Surrogate-model predictions for real and hypothetical materials (not calculations):

We ran ML-r²SCAN+rVV10 with HSE06 band edges on a film of Co(0001) on Y2SiO5(−111) and found that its electron barrier is 2.95 eV.